| Formula | Symmetry | Case | Functional | Remark | Result |
|---|---|---|---|---|---|
| CdZnGe2P4 | I-4 | Al on Ge's site, in the growth that favours it most | ML-r²SCAN with HSE06 band edges | further charges may be stable | defect formation enthalpy with the Fermi energy at midgap -0.01 eV |
| BaTiO3/Sr0.5Ca0.5ZrO3 on Sr0.5Pb0.5Sn0.75Ti0.25O3(001) | - | - | an ML model of a dielectric-dependent hybrid+SOC | this method failed a lab check | conduction-band offset (Sr0.5Ca0.5ZrO3 minus BaTiO3) 1.99 eV |
| orthorhombic Li2SiTeS2 | Cmc21 | - | ML-r²SCAN | - | ΔEf -1.02 eV/atom |
| bilayer TaOsS4 | - | - | ML-r²SCAN+rVV10 | this method failed a lab check | work of adhesion 0.362 J m⁻² |
| Cd3Os on a-HfO2 | - | - | ML-r²SCAN | a learned potential made the glass | unrelaxed interfacial separation energy per unit area 0.67 J m⁻² |
| amorphous 79.1SiO2-9.9B2O3-11ZnO (mol%) | - | - | ML-r²SCAN+rVV10 | a learned potential made the glass | mass density 2.35 g/cm^3 |
| amorphous As19Sb12Ge6Se55Te8 | - | - | ML-r²SCAN+D3 | a learned potential made the glass | estimated band gap excluding tail states 1.55 eV |
| orthorhombic AgKTe | Pnma | Ag_K, in the growth limit that most favours this defect | ML-r²SCAN+rVV10 with HSE06 band edges | further charges may be stable | defect formation enthalpy with the Fermi energy at midgap 0.64 eV |
| Fm-3m YSb(100) on P4/nmm WO3(001) | - | - | ML-r²SCAN+rVV10 with HSE06 band edges | this method failed a lab check | n-type Schottky barrier -0.64 eV |
| NpAsSe | P21/m | - | ML-rev-vdW-DF2 | - | ΔEf -1.00 eV/atom |
| junction between InP1−xSbx (x = 0.1875) and InxGa1−xSb (x = 0.25) on In0.6875Ga0.3125As(001) | - | - | ML-HSE06+SOC | this method failed a lab check | conduction-band offset (In0.25Ga0.75Sb minus InP0.8125Sb0.1875) 0.50 eV |
| Fe70P21B9 glass | - | - | ML-r²SCAN | a learned potential made the glass | ΔE_form -0.11 eV/atom |
| orthorhombic SnUCa6N7 | Pmn21 | - | ML-r²SCAN+rVV10 | - | conduction-band effective mass 1.65 m_0 |
| amorphous 79.3ZnO-8.7In2O3-12WO3 (mol%) | - | - | ML-r²SCAN | a learned potential made the glass | low-frequency dielectric constant 15.1 |
| rhombohedral Ga3Ni2Sb | R3m | - | ML-r²SCAN | - | estimated E_gap 0.00 eV |
| Ca2Ga5Te | Cmcm | - | ML-r²SCAN | - | estimated E_gap 0.00 eV |